# Surrogate-model predictions for real and hypothetical materials

Formula & Space group & Case & Method & Remark & Result \\
\hline
Cd6Se2SI6 & Cc & - & ML-r2SCAN & - & hole eff. mass 1.68 m_0 \\
Pt(110)/WSe$_{2}$ monolayer junction & - & - & ML-r2SCAN+rVV10 & - & W$_{ad}$ (unrelaxed) 1.38 J/m2 \\
tristrontium tungstate (Sr$_{3}$WO$_{6}$) & C2/m & - & ML-r2SCAN & - & shear modulus of elasticity 40.9 GPa \\
KLi$_{3}$(NH$_{2}$)$_{4}$ & I$\bar{4}$ & - & ML-r2SCAN & - & ε$_{s}$ 6.50 \\
PdRhTe4 & Cmcm & - & ML-r2SCAN+rVV10 & - & shear modulus of elasticity 27.0 GPa \\
film of TiTe on GaAs(001) & - & - & ML-r2SCAN with HSE06 band edges & this method failed a lab check & Schottky barrier height for electrons 0.58 eV \\
copper nickel hafnium oxide (CuNiHfO$_{4}$) & P$\bar{1}$ & - & ML-HSEsol & - & ε$_{inf}$ 4.49 \\
zinc monoselenide (ZnSe) & F$\bar{4}$3m & substitutional fluorine on the selenium site (F$_{\mathrm{Se}}$) & ML-HSE06 & further charges may be stable & (+/0) charge transition level above the VBM 2.12 eV \\
interface of Si with AlGaP (Al fraction 0.25) (substrate: Ge(110)) & - & - & ML-HSE06+SOC & this method failed a lab check & valence band offset of the first layer with respect to the second layer 0.35 eV \\
NaNbO3/KTaO3 on PbSn0.5Ti0.5O3(001) & - & - & an ML model of a dielectric-dependent hybrid+SOC & this method failed a lab check & conduction band offset of the second layer with respect to the first layer 0.33 eV \\
Y$_{4}$ON & Imma & - & ML-r2SCAN & - & shear modulus of elasticity 41.8 GPa \\
NaCaSb & P4/nmm & neutral Na vacancy, Na-rich & ML-r2SCAN & - & formation energy E$_{f}$ 1.67 eV \\
amorphous Al73Si27 oxynitride with 34% N & - & - & an ML model of a learned potential & - & volumetric mass density 2.91 g/cm³ \\
melt-quenched amorphous Zr-Y-O-N (cation ratio Zr:Y = 85:15, N/(N+O) = 0.24) & - & - & ML-r2SCAN+rVV10 & a learned potential made the glass & volumetric mass density 5.48 g/cm³ \\
Li4SrP3 & P4/mmm & (103) surface & ML-r2SCAN & - & E$_{vac}$ − E$_{F}$ 3.29 eV \\
InP0.9375Sb0.0625/In0.5Al0.5As0.75P0.25 on InP(001) & - & - & ML-HSE06+SOC & this method failed a lab check & valence band offset of the first layer with respect to the second layer 0.08 eV \\
Sr$_{5}$Ge$_{3}$O$_{11}$(10$\bar{1}$) surface & P$\bar{1}$ & - & ML-r2SCAN & - & surface energy γ 0.75 J/m2 \\
monolayer ZrSe3 on Fe(110) & - & - & ML-r2SCAN+rVV10 & - & W$_{ad}$ (unrelaxed) 2.51 J/m2 \\
TiW$_{7}$ intermetallic & Im$\bar{3}$m & - & ML-PBEsol & - & predicted band gap 0.00 eV \\
melt-quenched amorphous ZrYTiSiO$_{x}$ (Zr:Y:Ti:Si = 57:28:9:6) & - & - & ML-r2SCAN & a learned potential made the glass & low-frequency dielectric constant 21.2 \\
Td-MoTe$_{2}$/GaTe monolayer junction & - & - & ML-r2SCAN+rVV10 with HSE06 band edges & this method failed a lab check & Schottky barrier height for electrons 1.21 eV \\
Y$_{2}$Mg$_{2}$NiIr$_{4}$Sn$_{3}$ & Pm & - & ML-r2SCAN & - & shear modulus of elasticity 47.0 GPa \\
Ca$_{2}$Fe(OH)$_{6}$Br·2H$_{2}$O & P$\bar{1}$ & - & ML-r2SCAN+rVV10 & - & average electron effective mass 40 m_0 \\
BiCuGe$_{2}$S$_{6}$ & C2/c & neutral vacant germanium site (Vac$_{\mathrm{Ge}}$), Ge-rich growth conditions & ML-r2SCAN & - & formation energy E$_{f}$ 1.79 eV \\
C8H8N2O4 & P-1 & - & ML-r2SCAN & - & E$_{form}$ -0.32 eV per atom \\
Lu$_{3}$Si/a-ZrO$_{2}$ interface & - & - & ML-r2SCAN & a learned potential made the glass; this method failed a lab check & effective work function 3.57 eV \\
La$_{4}$Ti$_{2}$Ni$_{9}$Pt$_{6}$ intermetallic & Cmme & (111) slab & ML-r2SCAN & - & E$_{vac}$ − E$_{F}$ 3.51 eV \\
calcium magnesium chromium oxide (CaMg$_{30}$CrO$_{32}$) & P4/mmm & (001) slab, from the bulk band edges & ML-HSE06 & - & ionization energy 3.35 eV \\
potassium trifluorostannate(II) (KSnF$_{3}$) & Pnma & - & ML-r2SCAN & - & r2SCAN electronic dielectric constant 2.64 \\
aluminum platinum oxide (Al$_{2}$Pt$_{2}$O$_{7}$) & Fd$\bar{3}$m & - & ML-r2SCAN & - & average electron effective mass 1.20 m_0 \\
AlGaAs$_{2}$(100) [P$\bar{4}$m2] [zincblende (110)] contacted by Ir$_{3}$Si(001) [I4/mcm] & - & - & ML-r2SCAN+rVV10 with HSE06 band edges & this method failed a lab check & Schottky barrier height for electrons 0.79 eV \\
Mg$_{5}$HfPd$_{6}$ intermetallic & Immm & - & ML-r2SCAN & - & shear modulus of elasticity 33.7 GPa \\